Neural-network predictions for possibly hypothetical materials (not calculations)

[ML-r2SCAN+rVV10] rhombohedral BaNiF6 (10-10) grown on orthorhombic ZrO2 (100), lattice match 2 (remark: this method failed a lab check): work of separation = 0.82 J m-2
[ML-r2SCAN+rVV10] cubic AlAs (100) grown on cubic ScF3 (100) (remark: this method failed a lab check): work of separation = 1.16 J m-2
[ML-r2SCAN+rVV10] orthorhombic RuSb2 (010) grown on tetragonal Ba3TiS5 (001) (remark: this method failed a lab check): work of separation = 0.69 J m-2
[ML-r2SCAN+rVV10] cubic BaZrO3 (100) grown on tetragonal AgAlS2 (101) (remark: this method failed a lab check): work of separation = 1.23 J m-2
[ML-r2SCAN+rVV10] P6/mmm TaB2(10-11) on P63/mmc InGaO3(10-12) (remark: this method failed a lab check): work of separation = 1.90 J m-2
[ML-r2SCAN+rVV10] Pm-3m SrTl(110) on I4/mmm Pt2Si(101) (remark: this method failed a lab check): work of separation = 2.28 J m-2
[ML-r2SCAN+rVV10] Fm-3m PbTe(100) on Cmcm Ta3N5(110) (remark: this method failed a lab check): work of separation = 0.62 J m-2
[ML-r2SCAN+rVV10] cubic AlAs (110) grown on cubic CuCl (110) (remark: this method failed a lab check): work of separation = 1.16 J m-2